Neural-network predictions (not calculations).

## monoclinic Zr<sub>2</sub>Ba<sub>3</sub>S<sub>7</sub> in C2
ML-r²SCAN+rVV10 shifted to the HSE06 gap results
E<sub>onset</sub> (direct absorption, α = 1/μm): 1.9 eV

## CsRbSrThO4 in R3m
ML-r²SCAN+SOC results
conduction-band spin-splitting constant α: 0.079 eV Å

## trigonal SnAg<sub>2</sub>F<sub>6</sub> in P321
ML-DFT-r2SCAN results
magnitude of the piezoelectric charge constant under hydrostatic pressure: 0.1 pC/N

## Sb2Te3 in C2/m
ML-r²SCAN+rVV10 results
dE_g/dP: -139 meV/GPa

## triclinic Mo<sub>12</sub>Al<sub>7</sub>PtO<sub>48</sub> in P1
ML-DFT-r2SCAN results
largest atomic magnetic moment: 0.4 μ_B

## amorphous Hf<sub>27.5</sub>P<sub>6.1</sub>Al<sub>2.1</sub>O<sub>46.3</sub>N<sub>18</sub>
ML-r²SCAN+rVV10 results
remark: a learned potential made the glass
bond length averaged over all bonds: 2.05 Å

## orthorhombic UCs<sub>2</sub>TeO<sub>7</sub> in Ama2
ML-DFT-r2SCAN results
maximum e<sub>33</sub> over all directions: 0.2 C m⁻²

## hexagonal BeMgSi in P6<sub>3</sub>/mmc
ML-DFT-r2SCAN results
density of electronic states at ε<sub>F</sub>: 0.13 per eV per atom

## hexagonal GaZr<sub>2</sub>O in P6<sub>3</sub>/mmc
ML-DFT-r2SCAN results
stiffness coefficient c<sub>33</sub>: 243 GPa

## (01-12)-oriented rhombohedral NiAs<sub>2</sub>Ti<sub>2</sub>P<sub>6</sub>O<sub>24</sub> surface in R3, from the bulk band edges
ML-DFT-HSE06 results
CBM depth below vacuum: 5.6 eV

## Cs2InPI2F18 in R-3
ML-DFT-r2SCAN results
glass limit of κ<sub>lat</sub>: 0.39 W/m·K

## monoclinic MoPtCu<sub>2</sub>O<sub>5</sub> in P2/m
ML-DFT-r2SCAN results
largest atomic magnetic moment: 0.4 μ_B

## hexagonal ordered Na<sub>0.875</sub>Li<sub>0.125</sub>O in P6/m
ML-r²SCAN+SOC results
r2SCAN gap with SOC: 2.4 eV

## tetragonal CoFe<sub>3</sub>Nb<sub>2</sub>Au<sub>2</sub>P<sub>4</sub> in P-42m
ML-DFT-r2SCAN results
electronic density of states at the Fermi level N(E<sub>F</sub>): 0.41 per eV per atom

## K7Mg8CdOF23 in P1
ML-r²SCAN+rVV10 results
magnetic moment per atom: 0.00 Bohr magnetons per atom

## BaFe2Au2 in I4/mmm, (101) surface
ML-DFT-r2SCAN results
mean of the two principal surface stresses (tension positive): 0.4 N/m

## interface between V<sub>3</sub>Pd and Ga<sub>2</sub>AsSb(110)
ML-r²SCAN with HSE06 band edges results
remark: this method failed a lab check
p-type SBH: 0.3 eV

## Sr3La3Sb3P2S6 in P-1, Sb on S's site
ML-DFT-HSE06 results
remark: further charges may be stable
(0/−) thermodynamic transition level below the conduction band edge: 0.8 eV

## Rb3AsO3S in R3c
ML-r²SCAN shifted to the HSE06 gap results
photovoltaic efficiency limit of a 0.5 μm film from direct optical transitions: 0 %

## orthorhombic NiRb<sub>2</sub>I<sub>3</sub>Cl in Amm2
ML-r²SCAN+SOC results
r2SCAN gap with SOC: 1.1 eV

## Ba5Sr6Ca9O20 in I-4m2
ML-DFT-r2SCAN results
Young modulus: 133 GPa

## triclinic RbGe<sub>2</sub>O<sub>6</sub>H<sub>3</sub> in P1
ML-r²SCAN+rVV10 results
energy of cohesion: 4.4 eV/atom

## Ta3Ga4Ni5Ir3Pt3 in I-4m2
ML-DFT-r2SCAN results
average sound speed v<sub>avg</sub>: 2.7 km s⁻¹

## orthorhombic Ga<sub>2</sub>CaO<sub>4</sub> in Pna2<sub>1</sub>, Si-on-Ga substitution, Δμ at the growth limit of lowest defect ΔH<sub>f</sub>
ML-r²SCAN with HSE06 band edges results
remark: further charges may be stable
ΔE<sub>f</sub>(q = -1) with the Fermi energy at the VBM: 6.8 eV